At the ML-r2SCAN with HSE06's shift level, amorphous Si81Cu19 oxide (remark: a learned potential made the glass; this method failed a lab check) shows an estimated Tauc gap of 4.93 eV.
According to ML-r2SCAN with HSE06's shift, non-crystalline Si₀.₈₁Al₀.₁₁B₀.₀₈O₁.₉₀₅ (remark: a learned potential made the glass; this method failed a lab check) has an estimated Tauc gap of 7.52 eV.
According to ML-r2SCAN with HSE06's shift, non-crystalline Al₃₃Ge₁₄Se₅₃ (remark: a learned potential made the glass; this method failed a lab check) has an estimated Tauc gap of 1.99 eV.
At the ML-r2SCAN with HSE06's shift level, non-crystalline As₃₈Ge₃₂S₁₃Te₁₇ (remark: a learned potential made the glass; this method failed a lab check) shows an estimated Tauc gap of 0.61 eV.
At the ML-r2SCAN with HSE06's shift level, amorphous Te72Al21Ta7 oxide (remark: a learned potential made the glass; this method failed a lab check) shows an estimated Tauc gap of 3.75 eV.
According to ML-r2SCAN with HSE06's shift, amorphous Sb21B8Te71 (remark: a learned potential made the glass; this method failed a lab check) has an estimated Tauc gap of 0.66 eV.
At the ML-r2SCAN with HSE06's shift level, amorphous Si22Ge19Te59 (remark: a learned potential made the glass; this method failed a lab check) shows an estimated Tauc gap of 0.83 eV.
According to ML-r2SCAN with HSE06's shift, non-crystalline Si₀.₅₄Al₀.₃₈Zn₀.₀₈O₁.₇₃ (remark: a learned potential made the glass; this method failed a lab check) has an estimated Tauc gap of 5.66 eV.
At the ML-r2SCAN with HSE06's shift level, amorphous Si19Ge23Te58 (remark: a learned potential made the glass; this method failed a lab check) shows an estimated Tauc gap of 0.75 eV.
At the ML-r2SCAN with HSE06's shift level, non-crystalline Zr₀.₉₃Ca₀.₀₇O₁.₉₃ (remark: a learned potential made the glass; this method failed a lab check) shows an estimated Tauc gap of 5.11 eV.
According to ML-r2SCAN with HSE06's shift, non-crystalline Ge₇Sb₅₇Se₃₆ (remark: a learned potential made the glass; this method failed a lab check) has an estimated Tauc gap of 0.46 eV.
At the ML-r2SCAN with HSE06's shift level, non-crystalline As₁₇Se₅₀Sr₂₄Te₉ (remark: a learned potential made the glass; this method failed a lab check) shows an estimated Tauc gap of 1.71 eV.
At the ML-r2SCAN with HSE06's shift level, amorphous La86Hf11Zr3 oxide (remark: a learned potential made the glass; this method failed a lab check) shows an estimated Tauc gap of 5.00 eV.
At the ML-r2SCAN with HSE06's shift level, non-crystalline Ta₀.₅₉Hf₀.₂₆Si₀.₀₈Zr₀.₀₇O₂.₂₉₅ (remark: a learned potential made the glass; this method failed a lab check) shows an estimated Tauc gap of 4.82 eV.
According to ML-r2SCAN with HSE06's shift, amorphous Sb20Zn22Se58 (remark: a learned potential made the glass; this method failed a lab check) has an estimated Tauc gap of 1.59 eV.
According to ML-r2SCAN with HSE06's shift, non-crystalline Ge₁₇Se₇₂Te₁₁ (remark: a learned potential made the glass; this method failed a lab check) has an estimated Tauc gap of 1.43 eV.
According to ML-r2SCAN with HSE06's shift, amorphous Y58Si28Co14 oxide (remark: a learned potential made the glass; this method failed a lab check) has an estimated Tauc gap of 4.67 eV.
At the ML-r2SCAN with HSE06's shift level, non-crystalline Pb₀.₅₅Ti₀.₄₅O₁.₄₅ (remark: a learned potential made the glass; this method failed a lab check) shows an estimated Tauc gap of 3.42 eV.
At the ML-r2SCAN with HSE06's shift level, non-crystalline Ge₂₈In₂₈Se₄₄ (remark: a learned potential made the glass; this method failed a lab check) shows an estimated Tauc gap of 0.52 eV.
According to ML-r2SCAN with HSE06's shift, amorphous Ti74La26 oxide (remark: a learned potential made the glass; this method failed a lab check) has an estimated Tauc gap of 4.23 eV.
According to ML-r2SCAN with HSE06's shift, non-crystalline Si₀.₅₆Hf₀.₃₅B₀.₀₉O₁.₉₅₅ (remark: a learned potential made the glass; this method failed a lab check) has an estimated Tauc gap of 6.17 eV.
According to ML-r2SCAN with HSE06's shift, non-crystalline P₀.₅₁Ba₀.₃Ge₀.₁₉O₁.₉₅₅ (remark: a learned potential made the glass; this method failed a lab check) has an estimated Tauc gap of 6.03 eV.
At the ML-r2SCAN with HSE06's shift level, amorphous Fe91Ti9 oxide (remark: a learned potential made the glass; this method failed a lab check) shows an estimated Tauc gap of 3.83 eV.
According to ML-r2SCAN with HSE06's shift, amorphous Al68Si32 oxide (remark: a learned potential made the glass; this method failed a lab check) has an estimated Tauc gap of 5.98 eV.